Surrogate-model predictions

According to ML-predicted DFT-HSE06, Zn on Ga's site next to interstitial Co in wurtzite GaN (P63mc) (remark: shallow levels aren't counted) has a transition level above valence band (+1/0) of 1.97 eV.
According to estimated DFT-HSE06, the complex formed by sodium at the silicon position and antisite oxygen on the nitrogen sublattice in sinoite (Si2N2O) has a binding energy (positive if they attract) (between neutral defects) of 6.07 eV.
At the ML-predicted DFT-HSE06 level, Si on As's site next to interstitial Na in zinc-blende GaAs (F-43m) shows a binding energy (positive if they attract) (Fermi level at the valence band's top) of 0.38 eV.
At the ML-DFT-r2SCAN level, vacancy-assisted diffusion of substitutional tungsten on carbon sites in C (Fd-3m) (diamond-cubic, charge state -2) shows a migration barrier of 7.41 eV.
At the surrogate DFT-HSE06 level, the complex formed by manganese at the lanthanum position and hydrogen in an interstitial position in rhombohedral AlLaO3 (R-3c) shows a binding energy (positive if they attract) (Mn_La(-1) + H_i(-1) → Mn_La–H_i(-2)) of 0.73 eV.
At the ML-DFT-HSE06 level, the complex formed by carbon at the aluminum position and hydrogen in an interstitial position in wurtzite AlN (P6_3mc) (remark: shallow levels aren't counted) shows a transition level above valence band (+2/0) of 2.35 eV.
According to surrogate DFT-HSE06, Al on Ce's site next to Si on O's site in ceria (CeO2) (Fm-3m) has a binding energy (positive if they attract) (Al_Ce(-1) + Si_O(+6) → Al_Ce–Si_O(+5)) of 2.87 eV.
At the ML-estimated DFT-HSE06 level, the complex formed by a substitutional rhenium dopant and sodium in an interstitial position in diamond cubic Si (Fd-3m) shows a binding energy (positive if they attract) (Re_Si(+1) + Na_i(+1) → Re_Si–Na_i(+2)) of -0.08 eV.
At the ML-DFT-HSE06 level, the complex formed by arsenic at the oxygen position and fluorine in an interstitial position in monoclinic HfO2 shows a binding energy (positive if they attract) (As_O(+3) + F_i(-1) → As_O–F_i(+2)) of 2.28 eV.
According to ML-predicted DFT-HSE06, the complex formed by a nitrogen monovacancy and potassium in an interstitial position in hexagonal BN has a binding energy (positive if they attract) (v_N(-1) + K_i(+1) → v_N–K_i(0)) of 3.12 eV.
At the estimated DFT-HSE06 level, the complex formed by hafnium at the silicon position and sulfur at the oxygen position in alpha-quartz SiO2 (P3_221) (remark: shallow levels aren't counted) shows a transition level below conduction band (+3/+2) of 7.31 eV.
According to ML-DFT-HSE06, the complex formed by cadmium at the gallium position and chromium in an interstitial position in cubic GaP has a binding energy (positive if they attract) (between neutral defects) of 2.05 eV.